* Ho7Ta [Fm-3m, #225]: ML-r²SCAN resistivity–mean free path product (ρλ) 18.9 ×10⁻¹⁶ Ω m²
* Na5B4Ge4O16F [I-4, #82]: ML-r²SCAN phonon contribution to the Helmholtz free energy (T = 600 K) -12 meV/atom
* C6H2CsP3O7 [P-1, #2]: ML-r2SCAN+rVV10 bulk modulus B 16 GPa
* SrPtF6 [R-3m, #166]: ML-r²SCAN pressure coefficient of the band gap dE_g/dP 8 meV/GPa
* Na(110) in contact with SnO2(101) (rutile structure): ML-r2SCAN+rVV10 metal–substrate distance 1.24 angstrom
* BaRaTa4P4S11O11 [P1, #1]: ML-r2SCAN shifted to the HSE06 gap long-wavelength limit of the optical refractive index n_∞ 2.10
* SrCa3La2Sb2O12 [P1, #1]: ML-r²SCAN electron DOS mass m_de 0.56 m0
* ZnLaInS4 [Imma], at 300 K: ML-r²SCAN phononic thermal diffusivity 1.37 mm²/s
* Sr3In2Si2 [Immm, #71]: ML-r²SCAN lowest plasmon frequency 7.2 eV
* SrCa2Cu2Ge3Pd [Pm, #6]: ML-r²SCAN longitudinal acoustic velocity 4.51 km s⁻¹
* GaAg5Ge2 [Pmm2]: ML-r²SCAN reflection dip wavelength λ_dip 527 nm
* K2ZnI2F2 [Pna21]: ML-HSE estimated SOC-corrected minimum direct gap 4.47 eV
* Ti(0001) in contact with B-terminated HfB2(0001) (aluminium diboride structure): ML-r2SCAN+rVV10 (remark: this method failed a lab check) metal–substrate work of adhesion W_a (not exceeding 2σ_metal) 4.70 J/m^2
* ThZn2Si2Pd4 [Pm, #6]: ML-r²SCAN absorptive part of the interband relative permittivity at 0.5 eV 65
* K3PbEu2Cl9 [P-3m1]: ML-HSE estimated min. direct gap 2.83 eV
* InGa3O6 [P-1, #2], magnesium-on-gallium substitution, in the growth that favours it most: ML-r2SCAN with HSE06 band edges (remark: further charges may be stable) formation energy E_f of the defect with charge -1 for a Fermi level at the top of the valence band 3.04 eV